Estimates, from a fitted model

ML-estimated thermal expansion coefficient [10⁻⁶/K]:
CrIn2Rh4V, 11
Ni0.08Co0.92Cr2O4, 7.5
GeY0.97Sc0.03S, 12
Zr2LiS, 11
Sr6Mg3Co10O24, 11
Ni0.2Fe1.8N0.658C0.262, 13
I2OSi2, 21
Pt13Sr, 8.0
TiZrCl7, 26
Ga12MgO19, 6.8
C5CrHf4, 8
Cd5P3O12F, 11
Bi3GaO6, 11
GdCoIrPt, 9
Cs3K(MoO4)2, 32
TmMg0.04Fe0.96O3, 10
SmZn13, 20
PdSe3Sn, 12
AlPd2Ta, 12
Fe1.98Mn0.02N0.658C0.262, 18
Mn0.36Cu0.64F2, 11
Ca3Ga2Ge2O10, 7.7
Ba1.85Ca0.15TiO4, 14
Mn2Sb0.9Bi0.1, 27
Co0.06Ni0.94, 13
BaGeSe3, 15
Cu2O7Os2, 5.6
CeS4Si, 10
Sr3(AsO4)2, 14
BaO4SiZn, 10
BeSb, 10
Pd0.8Ni0.2, 13